# ML estimates for known or invented materials (not calculations)

Calculations on tetragonal W$_6$VAl in P4/mmm with ML-r2SCAN yield a DOS at the Fermi level (SOC included) of 0.462 per eV per atom. With ML-r2SCAN, we obtain for a neutral missing oxygen atom in orthorhombic GdBa$_2$O$_4$ in Pbam (O-rich) an E$_f$ (unrelaxed) of 2.16 eV.